Rough figures, taken from calculations and perturbed at random

compound	case	functional	association energy for neutral pair from neutral constituents (positive means attraction) [eV]
4H-silicon carbide	phosphorus-on-carbon substitution paired with a chlorine-on-carbon substitution	approximate HSE	0.72